ML estimates.

According to ML-r2SCAN meta-GGA, β-Ga2O3 (100) covered by YSn3 has an interface energy of -2.14 J/m².

At the ML-r2SCAN meta-GGA level, a neutral vacant Rh site in MnP-type RhAs (Rh-rich) shows a formation energy of 1.07 eV.

At the ML model of a learned potential level, a-Si21.8Ti10.1Y1.7O66.4 shows a density of 2.70 g/cm³.

At the ML-r²SCAN with HSE06 band edges level, Cl incorporated on the O sublattice in Aurivillius-phase SrBi2Nb2O9 (No. 36) (in the growth that favours it most) (remark: further charges may be stable) shows a formation energy with Fermi level in mid gap of 1.00 eV.

According to ML-r2SCAN meta-GGA, a-ZrO2 with a crystalline AgCu metal gate (remark: a learned potential made the glass) has a unrelaxed work of separation of 0.59 J/m².

According to ML-r²SCAN+rVV10, a-ScO (atomic ratio Sc:O = 87:13, 2.543 g/cc) (remark: a learned potential made the glass) has a Young's modulus of 80 GPa.

According to ML-r2SCAN meta-GGA, Nb3Te on Si(001), with segregated Ca has an interface energy of 0.44 J/m².

At the ML-r²SCAN+rVV10 level, Sr-terminated strontium hafnate (010) (orthorhombic perovskite structure) covered by lead (111) (remark: this method failed a lab check) shows a work of separation of 0.54 J/m².